A fitted model's guesses for possibly hypothetical materials.

ML-DFT-r2SCAN run on Li6IrCd2(10-10) slab (R-3m) finished: work function = 2.88 eV
ML-DFT-r2SCAN run on ZrGa(110) slab (Pm-3m) finished: work function = 3.91 eV
ML-DFT-r2SCAN run on NbSi6Ni3Pd10(001) slab (Pmmn) finished: work function = 4.62 eV
ML-r²SCAN+rVV10 run on SrSnSb2(0001) slab (R-3m) finished: work function = 4.57 eV